Machine-learning estimates, not calculations

rhombohedral LiPb(01-12) covered by tetragonal MoO2(101); estimated r2SCAN+rVV10; work of separation per unit area 1.74 J/m^2
cubic YPtSb(110) covered by cubic ScNi2(100); estimated r2SCAN+rVV10 (remark: this method failed a lab check: work of separation); work of separation per unit area 2.49 J/m^2
tetragonal NbGa3(112) covered by cubic Ta(110); estimated r2SCAN+rVV10; work of separation per unit area 4 J/m^2
cubic K2Pt(110) covered by tetragonal IrO2(100); estimated r2SCAN+rVV10 (remark: this method failed a lab check: work of separation); work of separation per unit area 1.53 J/m^2
Fm-3m Be2C(111) on Immm Sr2PdO3(001); estimated r2SCAN+rVV10; work of separation per unit area 1.18 J/m^2
P63/mmc AgCoO2(0001) on Pnma ScAlO3(110); estimated r2SCAN+rVV10; work of separation per unit area 1.46 J/m^2
orthorhombic YF3(010) covered by tetragonal Ba2ZnN2(001); estimated r2SCAN+rVV10; work of separation per unit area 0.54 J/m^2
hexagonal YCuO2(11-20) covered by cubic ThP(100); estimated r2SCAN+rVV10 (remark: this method failed a lab check: work of separation); work of separation per unit area 1.68 J/m^2
hexagonal Ru(10-10) covered by orthorhombic BaPd(111); estimated r2SCAN+rVV10; work of separation per unit area 2.63 J/m^2
rhombohedral B(01-12) covered by hexagonal Ru7B3(10-10); estimated r2SCAN+rVV10 (remark: this method failed a lab check: work of separation); work of separation per unit area 4.48 J/m^2
hexagonal RhTe(10-11) covered by cubic HfRu(111); estimated r2SCAN+rVV10; work of separation per unit area 3.6 J/m^2
P63/mmc Ti2GaN(0001) on F-43m BeSe(110); estimated r2SCAN+rVV10 (remark: this method failed a lab check: work of separation); work of separation per unit area 2.36 J/m^2
rhombohedral MoS2(0001) covered by cubic CoSi2(111); estimated r2SCAN+rVV10 (remark: this method failed a lab check: work of separation); work of separation per unit area 0.37 J/m^2
orthorhombic ZnSiN2(010) covered by tetragonal Cu2ZnGeS4(001); estimated r2SCAN+rVV10; work of separation per unit area 1.41 J/m^2
orthorhombic Li2PdO2(001) covered by tetragonal CdAs2(100); estimated r2SCAN+rVV10; work of separation per unit area 0.47 J/m^2
rhombohedral CdCl2(0001) covered by tetragonal TiSb2(101); estimated r2SCAN+rVV10 (remark: this method failed a lab check: work of separation); work of separation per unit area 0.27 J/m^2
tetragonal V3S(110) covered by cubic LaSe(100); estimated r2SCAN+rVV10; work of separation per unit area 1.74 J/m^2
hexagonal Ti3Al(10-10) covered by cubic V3Si(100); estimated r2SCAN+rVV10; work of separation per unit area 4.62 J/m^2
cubic BaTe(100) covered by monoclinic In2Ge2O7(010); estimated r2SCAN+rVV10; work of separation per unit area 1.14 J/m^2
Sr(111)/Mo2B(101) (CuAl2 type); estimated r2SCAN+rVV10 (remark: this method has passed no lab check, and failed one on pairs that react); interface separation energy 2.26 J/m^2
monoclinic MoO2(010) covered by cubic SrPd2(111); estimated r2SCAN+rVV10; work of separation per unit area 2 J/m^2
orthorhombic CoB(001) covered by cubic Mo(110); estimated r2SCAN+rVV10; work of separation per unit area 5.59 J/m^2
hexagonal Be(10-10) covered by tetragonal CuAl2(211); estimated r2SCAN+rVV10; work of separation per unit area 2.62 J/m^2
trigonal ZrTe2(0001) covered by cubic V(110); estimated r2SCAN+rVV10; work of separation per unit area 1.75 J/m^2
tetragonal AuBr(001) covered by hexagonal Ti3Al(0001); estimated r2SCAN+rVV10 (remark: this method failed a lab check: work of separation); work of separation per unit area 1.9 J/m^2
rhombohedral KLaTe2(0001) covered by orthorhombic Mo2C(010); estimated r2SCAN+rVV10 (remark: this method failed a lab check: work of separation); work of separation per unit area 0.39 J/m^2
cubic LiCl(100) covered by cubic TiTc(111); estimated r2SCAN+rVV10 (remark: this method failed a lab check: work of separation); work of separation per unit area 0.73 J/m^2
hexagonal Hf(10-10) covered by cubic Al(111); estimated r2SCAN+rVV10; work of separation per unit area 3.22 J/m^2
Ce(111)/W5Si3(101) (W5Si3 type); estimated r2SCAN+rVV10 (remark: this method has passed no lab check, and failed one on pairs that react); interface separation energy 3.39 J/m^2
cubic Ag(110) covered by cubic Bi2Ir2O7(100); estimated r2SCAN+rVV10; work of separation per unit area 1.23 J/m^2
I4/mmm HfH2(101) on I-42d CuGaSe2(103); estimated r2SCAN+rVV10 (remark: this method failed a lab check: work of separation); work of separation per unit area 1.46 J/m^2
tetragonal SrNb4O6(001) covered by cubic Ir3Ge7(110); estimated r2SCAN+rVV10; work of separation per unit area 1.38 J/m^2